Values estimated by a neural network for real and hypothetical materials (not simulated directly):

ML-r²SCAN+rVV10 shifted to the HSE06 gap predicts that C8Cs7O2RbTe [P21/c] has a predicted absorption threshold measured from the band-gap energy of 0.117 eV.
ML-r²SCAN shifted to the HSE06 gap gives Ba2CeO6Ti [C2/m] a refractive index at 589 nm of 2.19.
ML-r²SCAN+U gives SrCuO2 [P21/m] a predicted min. direct gap of 1.80 eV.
ML-r²SCAN+rVV10 predicts that As2InTe4 [R-3m] has a CIE L* of 86.4.